ML-r2SCAN meta-GGA predicts that Ca8Hf3NbTlO18 (P2/c) has an n-type DOS effective mass of 1.32 m0. ML-r2SCAN meta-GGA predicts that YAgHfS4 (yttrium silver hafnium sulfide) (Imma) has a largest gap in the phonon spectrum of 3 cm⁻¹. ML-r²SCANh predicts that Ga3AlS6 (gallium aluminum sulfide) (R-3) has a crystal density of 3.72 g/cm^3. ML-r²SCAN with HSE06 band edges gives interstitial Li in Zr3SiO8 (I-42m) (in the growth that favours it most) (remark: further charges may be stable) an E_f(q = +1, EF = E_VBM) of -2.57 eV. ML-r²SCAN+U+rVV10 gives MgV2Cl6 (magnesium vanadium chloride) (R3) an energy offset ΔE to the next same-spin valence band of 0.002 eV. ML-r2SCAN meta-GGA gives AlZn3Ni8 intermetallic (P4/mmm) a net spin moment of 0.162 μ_B/atom. ML-HSE06 hybrid DFT gives the (1 0 0) NaDyScTaO6 surface (P21) (from the bulk band edges) (remark: 4f levels left out) a CBM depth below vacuum of 1.26 eV. ML-r²SCAN+U gives AgNiF3 (silver nickel fluoride) (Pm-3m) a mean-field ordering temperature of 247 K. ML-r2SCAN meta-GGA predicts that La12TaZn10Co intermetallic (Pmmn) has an interband contribution to ε2 at 1.5 eV of 30.7. ML-r2SCAN meta-GGA predicts that Sr2Zn2SiRu2O10 (P21/c) (temp. 300 K) has a lattice thermal diffusivity of 0.90 mm²/s. ML-r2SCAN meta-GGA gives Li2Ca3Si3O10 (P21) (at 300 K) a 100 × τ_4ph⁻¹/τ_total⁻¹ for heat-carrying modes of 10.4. ML-r2SCAN meta-GGA gives Ti3Nb4VIr8 (P42/mmc) a μ0M of 0.027 T. ML-r2SCAN meta-GGA gives Sr2NiZn3Ge4 (strontium nickel zinc germanide) (P-4m2) a reflectivity for light of wavelength 650 nm of 48.8 %. ML-r2SCAN meta-GGA predicts that Mn2Pd4ZnSn intermetallic (P1) has an interband contribution to ε2 at 5 eV of 6.83. ML-r2SCAN meta-GGA predicts that NiAs2 (nickel arsenide) (Cmce) has an imaginary relative permittivity (2nk) at 633 nm of 31.8. ML-r2SCAN meta-GGA gives Ni2PtO4 (C2/m) a cohesive energy Ec of 4.65 eV per atom.